| compound | method | remark | formation energy per atom [eV per atom] |
|---|---|---|---|
| amorphous Al72Si18Sr10 oxide | ML-r²SCAN+rVV10 | a learned potential made the glass | -3.2 |
| amorphous Fe80Ca20 oxide | ML-r²SCAN+rVV10 | a learned potential made the glass | -2.3 |
| Si0.46Zn0.39Al0.15O1.535 glass | ML-r²SCAN+rVV10 | a learned potential made the glass | -2.6 |
| Hf0.76B0.16Mg0.08O1.84 glass | ML-r²SCAN+rVV10 | a learned potential made the glass | -3.5 |
| Hf0.65Al0.2Sr0.15O1.75 glass | ML-r²SCAN+rVV10 | a learned potential made the glass | -3.6 |
| Ti0.41Hf0.31Nb0.28O2.14 glass | ML-r²SCAN+rVV10 | a learned potential made the glass | -3.3 |
| AlSiOxNy glass (Al:Si = 57:43, O:N = 93:7) | ML-r²SCAN+rVV10 | a learned potential made the glass | -2.9 |
| amorphous Si51La49 oxide | ML-r²SCAN+rVV10 | a learned potential made the glass | -3.4 |
| Ge34Sb5Si13Te48 glass | ML-r²SCAN+rVV10 | a learned potential made the glass | 0.1 |
| C0.72Si0.28 glass (2.283 g/cm3) | ML-r²SCAN+rVV10 | a learned potential made the glass | 0.5 |
| H29Hf40P31 glass (2.060 g/cm3) | ML-r²SCAN+rVV10 | a learned potential made the glass | -0.8 |
| amorphous C25N31Al22H22 at 2.138 g/cm³ | ML-r²SCAN+rVV10 | a learned potential made the glass | -0.7 |
| amorphous Ni66La19Ir15 | ML-DFT-r2SCAN | a learned potential made the glass | -0.2 |
| amorphous Si78Al15Zr7 oxide | ML-r²SCAN+rVV10 | a learned potential made the glass | -3.0 |
| Sn0.72Hf0.18Ge0.1O2 glass | ML-r²SCAN+rVV10 | a learned potential made the glass | -2.1 |
| non-crystalline Ge36Ni64 | ML-DFT-r2SCAN | a learned potential made the glass | -0.2 |
| Ge36Si22Te42 glass | ML-r²SCAN+rVV10 | a learned potential made the glass | 0.1 |
| non-crystalline Cu14Fe64P22 | ML-DFT-r2SCAN | a learned potential made the glass | -0.1 |
| Ta0.64W0.19Hf0.17O2.51 glass | ML-r²SCAN+rVV10 | a learned potential made the glass | -3.0 |
| S12Sn41Te47 glass | ML-r²SCAN+rVV10 | a learned potential made the glass | -0.1 |
| Nb20Se48Si32 glass | ML-r²SCAN+rVV10 | a learned potential made the glass | -0.4 |
| Ta0.46Ga0.28Ti0.26O2.09 glass | ML-r²SCAN+rVV10 | a learned potential made the glass | -2.8 |
| La0.51Si0.39Hf0.1O1.745 glass | ML-r²SCAN+rVV10 | a learned potential made the glass | -3.5 |
| Sb31Se34Te35 glass | ML-r²SCAN+rVV10 | a learned potential made the glass | -0.1 |
| Hf0.67Nb0.22Si0.11O2.11 glass | ML-r²SCAN+rVV10 | a learned potential made the glass | -3.4 |
| amorphous Zn48Al35Sn17 oxide | ML-r²SCAN+rVV10 | a learned potential made the glass | -2.2 |
| Ge29S15Se56 glass | ML-r²SCAN+rVV10 | a learned potential made the glass | -0.2 |
| Ge0.7Hf0.3O2 glass | ML-r²SCAN+rVV10 | a learned potential made the glass | -2.3 |
| Al0.42Si0.39B0.19O1.695 glass | ML-r²SCAN+rVV10 | a learned potential made the glass | -3.0 |
| amorphous Fe64Ba32Co4 | ML-DFT-r2SCAN | a learned potential made the glass | 0.1 |
| Al0.51Ge0.36Si0.13O1.745 glass | ML-r²SCAN+rVV10 | a learned potential made the glass | -2.6 |
| amorphous Ti91Sr9 oxide | ML-r²SCAN+rVV10 | a learned potential made the glass | -3.3 |